Predictions of a model fitted to DFT for materials that may not exist.

With ML-DFT-HSE06, we obtain for non-crystalline Ge₁₃Te₈₇ (at.%) (remark: a learned potential made the glass) a predicted bandgap without tail states of 1.19 eV. Calculations on Ba12RhPd5 [C2/m] with ML-r²SCAN+rVV10 yield a modulus of rigidity of 6.3 GPa. Calculations on 1L WSSe (Se side down)/Ru (0001) with ML-r²SCAN+rVV10 yield an unrelaxed work of adhesion of 1.27 J m⁻². With ML-DFT-r2SCAN, we obtain for Sr2GaO3Br [P4/nmm] an average electron effective mass of 0.39 m0. Calculations on orthorhombic CsPbBr₃ (010) covered by cubic ZnS (110), fit 2 with ML-r²SCAN+rVV10 with HSE06 band edges yield a valence band lineup (ZnS measured from CsPbBr₃) of -0.69 eV. Calculations on Rh₂LaSbP [P4/nmm, #129] with ML-DFT-r2SCAN yield an unscreened plasma frequency of 3.36 eV. With ML-DFT-r2SCAN, we obtain for a (101̄1) slab of MoP₂ [P6₂22, #180] a r²SCAN ΔE_ads(O) of -0.41 eV. Calculations on a (202̄1) slab of CrMgB₄ [P6/mmm, #191] with an ML model of the study of adsorption in HSE06 (starting from r²SCAN+rVV10's structures) yield an O adsorption energy (HSE06) of -1.67 eV. With ML-DFT-r2SCAN, we obtain for CsNa11Nb12O24 [P-3] a predicted bandgap energy of 0.70 eV. Calculations on a SrCl₂ (111)/Li₂O (111) stack, fit 2 with ML-r²SCAN+rVV10 (remark: this method failed a lab check) yield a separation work of 0.15 J m⁻². Calculations on Nb₂Y₆GeSb₅As₂ [Amm2, #38] with ML-DFT-r2SCAN yield a heat of formation of -1.12 eV/atom. Calculations on V on Te's site in AgAlTe2 [I-42d] with ML-DFT-HSE06 (remark: further charges may be stable) yield a (-1/0) CTL above the VBM of 0.80 eV.